Values estimated by a neural network for real and hypothetical materials.

According to ML-r2SCAN+rVV10, the (210) surface of GaPSe [Pnma] has an ionization energy of 5.64 eV.
At the ML-r2SCAN+rVV10 level, Ba8YSc3Ga4Te20 [P21] shows a formation energy from the elements of -1.50 eV/atom.
According to ML-DFT-r2SCAN, the (331) Si2VGa surface [Fm-3m] has a γ_surf of 0.76 J/m2.
At the ML-DFT-r2SCAN level, Cs6Sb2P [P-62m] shows an ωp of 0.85 eV.
At the ML-DFT-r2SCAN level, the (101) Hf2Pt2In surface [P42/mnm] shows a work function of 4.12 eV.
At the ML-DFT-HSE06 level, Va_{As} in CdGeAs2 [I-42d] (remark: further charges may be stable) shows a (+1/0) charge transition level above the VBM of 0.23 eV.
At the ML-DFT-r2SCAN level, Y12Ta12Co12CuNi [Cm] shows an ωp of 1.73 eV.
According to an ML model of a dielectric-dependent hybrid+SOC, BiInO3/Sr0.5Pb0.5Hf0.5Ti0.5O3, (001) orientation, at the in-plane lattice constant of PbSnO3 (remark: this method failed a lab check) has an Ec(second layer) - Ec(first layer) of 0.01 eV.